ML estimates for real and hypothetical materials (not simulated directly).

- Fm3̄m Cu (111) grown on Ima2 Sr₂In₂O₅ (100): ML-r2SCAN+rVV10 (remark: this method failed a lab check) work of separation 1.9 J/m^2
- P4mm BaTiO₃ (110) grown on R3̄m MgB₉N (0001), lattice match 2: ML-r2SCAN+rVV10 (remark: this method failed a lab check) work of separation 1.9 J/m^2
- P4/mmm BaNb₄O₆ (100) grown on Pnnm PtO₂ (110): ML-r2SCAN+rVV10 (remark: this method failed a lab check) work of separation 4.2 J/m^2
- Pbcn W2C(010) on P63/mmc Mg(10-11): ML-r2SCAN+rVV10 (remark: this method failed a lab check) work of separation 3.2 J/m^2
- C2/c Nb₂O₅ (100) grown on Fm3̄m SrS (100): ML-r2SCAN+rVV10 (remark: this method failed a lab check) work of separation 0.6 J/m^2
- Fm-3m CaO(100) on Fm-3m LaP(100), fit 2: ML-r2SCAN+rVV10 (remark: this method failed a lab check) work of separation 0.6 J/m^2
- R3̄m MgAl₂Se₄ (0001) grown on P4₂/mnm SnO₂ (110): ML-r2SCAN+rVV10 (remark: this method failed a lab check) work of separation 0.3 J/m^2
- I4/mcm Mo₅Si₃ (110) grown on Cmcm ZrGe₂ (001), lattice match 3: ML-r2SCAN+rVV10 (remark: this method failed a lab check) work of separation 3.2 J/m^2
- R3̄m RbSmSe₂ (112̄0) grown on C2/c Bi₂Se₃O₁₀ (110): ML-r2SCAN+rVV10 (remark: this method failed a lab check) work of separation 0.6 J/m^2
- R3̄c LaCuO₃ (112̄0) grown on F4̄3m CdSe (110): ML-r2SCAN+rVV10 (remark: this method failed a lab check) work of separation 1.0 J/m^2
- P2₁3 CoSi (110) grown on Pnma Al₃N (001): ML-r2SCAN+rVV10 (remark: this method failed a lab check) work of separation 2.4 J/m^2
- P6/mmm LaZn5(0001) on Pm-3m BaSnO3(100): ML-r2SCAN+rVV10 (remark: this method failed a lab check) work of separation 2.3 J/m^2
- Pm3̄m SrMnO₃ (100) grown on P2₁/c La₂Si₂O₇ (011): ML-r2SCAN+rVV10 (remark: this method failed a lab check) work of separation 1.4 J/m^2
- Pm3̄m NdB₆ (111) grown on I4/mcm Ba₃SiO₅ (112): ML-r2SCAN+rVV10 (remark: this method failed a lab check) work of separation 0.6 J/m^2
- Fm3̄m InTe (111) grown on Fm3̄m RbI (100): ML-r2SCAN+rVV10 (remark: this method failed a lab check) work of separation 0.3 J/m^2
- R3̄c IrF₃ (011̄2) grown on P2₁/m MoTe₂ (001): ML-r2SCAN+rVV10 (remark: this method failed a lab check) work of separation 0.7 J/m^2